Surrogate-model predictions

| Formula | Theory | Remark | Result |
|---|---|---|---|
| hexagonal PtSb(10-11) grown on cubic Nb3Al2C(110) | surrogate r2SCAN+rVV10 | - | separation work 3.5 J m⁻² |
| hexagonal AuSn(10-10) grown on rhombohedral KNdS2(0001) | surrogate r2SCAN+rVV10 | this method failed a lab check: work of separation | separation work 0.4 J m⁻² |
| α-Pa(101) grown on orthorhombic Cu2GeTe3(010) | surrogate r2SCAN+rVV10 | - | separation work 2.5 J m⁻² |
| cubic ZrN(100) grown on trigonal CaMg2Bi2(10-11) | surrogate r2SCAN+rVV10 | this method failed a lab check: work of separation | separation work 0.9 J m⁻² |
| hexagonal MoC(10-10) grown on tetragonal W2B(101) | surrogate r2SCAN+rVV10 | - | separation work 5.4 J m⁻² |
| Im-3m V(110) on Pm-3m CsPbF3(110) | surrogate r2SCAN+rVV10 | this method failed a lab check: work of separation | separation work 1.2 J m⁻² |
| Fm-3m Co2MnSi(110) on Im-3m W(110) | surrogate r2SCAN+rVV10 | - | separation work 5.2 J m⁻² |
| Li(110) bonded to tugarinovite-type MoO2(100) | surrogate r2SCAN+rVV10 | this method has passed no lab check, and failed one on pairs that react | ideal work of separation (W_sep) 2.4 J m⁻² |
| tetragonal Hf2Si(211) grown on rhombohedral TlBiS2(0001) | surrogate r2SCAN+rVV10 | this method failed a lab check: work of separation | separation work 0.7 J m⁻² |
| P4/mmm FePt(101) on C2/m TiO(001) | surrogate r2SCAN+rVV10 | - | separation work 3.1 J m⁻² |
| CsCl-type NdCd(111) grown on rhombohedral La4Ti3O12(0001) | surrogate r2SCAN+rVV10 | this method failed a lab check: work of separation | separation work 2 J m⁻² |
| bcc W(110) grown on hexagonal NbAu2(10-11) | surrogate r2SCAN+rVV10 | - | separation work 4.9 J m⁻² |